A fitted model's guesses for real and hypothetical materials.

Ca₈Ga₈O₁₉(0 1 0) (Cm) | ML-r²SCAN | surface energy σ 1.3 J m⁻²
Zr₂FeNi₉Sn₉Pt₆(0 0 1) (Pmmm) | ML-r²SCAN | surface energy σ 1.1 J m⁻²
LaYO2F12 (P4/m), (130) surface | ML-r2SCAN+U+rVV10 | surface energy σ 0.3 J m⁻²
WMo₂N(101̄1) (P6̄m2) | ML-r²SCAN | surface energy σ 3.0 J m⁻²
C₃₀H₃₀O₄(0 0 1) (P1̄) | ML-r2SCAN+rVV10 | surface energy σ 0.1 J m⁻²
Sc₆Ti₆Nb₂N₁₃(0 1 0) (P1) | ML-r²SCAN | surface energy σ 1.4 J m⁻²
SrLaMnFeO₆(1 1 1̄) (Cm) | ML-r2SCAN+U | surface energy σ 1.4 J m⁻²
Sc₂PdGe(2 1 0) (Fm3̄m) | ML-r²SCAN | surface energy σ 1.3 J m⁻²
LiMn₂In(1 1 1) (Fm3̄m) | ML-r²SCAN | surface energy σ 1.1 J m⁻²
RuPd3In4 (P4/mmm), (110) surface | ML-r²SCAN | surface energy σ 1.1 J m⁻²
MgSiP₂(2 1 0) (Pna2₁) | ML-r²SCAN | surface energy σ 0.8 J m⁻²
HfCaAt6 (R3), (2-1-19) surface | ML-r²SCAN | surface energy σ 0.1 J m⁻²
TiCuAg4As2S8 (P21212), (001) surface | ML-r2SCAN+rVV10 | surface energy σ 0.4 J m⁻²
Y₃Bi₂Te(0 0 1) (Immm) | ML-r²SCAN | surface energy σ 0.6 J m⁻²
Sr2AuO2 (I4/mmm), (103) surface | ML-r²SCAN | surface energy σ 0.5 J m⁻²
Ti2Se2S (P4/mmm), (111) surface | ML-r²SCAN | surface energy σ 0.5 J m⁻²